Machine-learning estimates, not calculations

hexagonal Ti2InN(0001) with a rhombohedral PdCoO2(0001) overlayer | ML-estimated r2SCAN+rVV10 | W_sep 6.81 J m-2
hexagonal TaB2(0001) with a cubic LaRu2(111) overlayer | ML-estimated r2SCAN+rVV10 | W_sep 4.29 J m-2
tetragonal Ag2BaGeS4(110) with a monoclinic Zn2V2O7(021) overlayer | ML-estimated r2SCAN+rVV10 | W_sep 0.83 J m-2
cubic TaN(100) with a β′-NbRu(110) overlayer | ML-estimated r2SCAN+rVV10 | W_sep 3.54 J m-2
Fd-3m PrPt2(111) on P63/mmc TaS2(0001) | ML-estimated r2SCAN+rVV10 | W_sep 2.3 J m-2
tetragonal MnIr(110) with a cubic ScSb(100) overlayer | ML-estimated r2SCAN+rVV10 | W_sep 2.75 J m-2
tetragonal HfO2(001) with an orthorhombic LaRh(010) overlayer | ML-estimated r2SCAN+rVV10 (remark: this method failed a lab check: work of separation) | W_sep 1.17 J m-2
orthorhombic Te2SO7(010) with a fcc Pt(100) overlayer | ML-estimated r2SCAN+rVV10 (remark: this method failed a lab check: work of separation) | W_sep 0.32 J m-2
tetragonal MgSiAs2(100) with a trigonal PtS2(0001) overlayer | ML-estimated r2SCAN+rVV10 | W_sep 0.49 J m-2
tetragonal V5Si3(100) with a tetragonal Co2B(101) overlayer | ML-estimated r2SCAN+rVV10 | W_sep 4.94 J m-2
cubic KMgF3(110) with a SiC(110) [F-43m] overlayer | ML-estimated r2SCAN+rVV10 | W_sep 1.67 J m-2
Ag(111) deposited on Si-terminated RuSi(111) | ML-estimated r2SCAN+rVV10 (remark: this method has passed no lab check, and failed one on pairs that react) | W_sep 2.3 J m-2
Fm-3m LaMg3(110) on R-3m PtCoO2(01-12) | ML-estimated r2SCAN+rVV10 | W_sep 3.11 J m-2
Sr(111) on ZrO2(110) (polar orthorhombic hafnia structure) | ML-estimated r2SCAN+rVV10 (remark: this method failed a lab check: a work of adhesion's change between two substrates) | W_sep 1.35 J m-2
tetragonal Ba2PbO4(001) with a monoclinic Ga4GeO8(20-1) overlayer | ML-estimated r2SCAN+rVV10 | W_sep 0.5 J m-2
orthorhombic CaSO4(010) with a B20 PdGa(100) overlayer | ML-estimated r2SCAN+rVV10 (remark: this method failed a lab check: work of separation) | W_sep 0.37 J m-2
Fm-3m Th(100) on P2/c ScNbO4(110) | ML-estimated r2SCAN+rVV10 (remark: this method failed a lab check: work of separation) | W_sep 1.65 J m-2
cubic VH2(111) with a cubic FeNi3(100) overlayer | ML-estimated r2SCAN+rVV10 | W_sep 4.38 J m-2
Zn(0001) deposited on PbWO4(101) | ML-estimated r2SCAN+rVV10 (remark: this method failed a lab check: a work of adhesion's change between two substrates) | W_sep 0.45 J m-2
trigonal MgBr2(0001) with a rhombohedral RbHoSe2(10-14) overlayer | ML-estimated r2SCAN+rVV10 | W_sep 0.2 J m-2
cubic Tl2PtCl6(100) with a tetragonal V5Si3(100) overlayer | ML-estimated r2SCAN+rVV10 (remark: this method failed a lab check: work of separation) | W_sep 1.27 J m-2
R-3m Bi4Se3(0001) on Fd-3m Si(111) | ML-estimated r2SCAN+rVV10 (remark: this method failed a lab check: work of separation) | W_sep 1.58 J m-2
P-3m1 HfSe2(0001) on R-3 MgPSe3(0001) | ML-estimated r2SCAN+rVV10 | W_sep 0.28 J m-2
I41/amd YSi2(103) on I4/mmm BaO2(001) | ML-estimated r2SCAN+rVV10 (remark: this method failed a lab check: work of separation) | W_sep 1.51 J m-2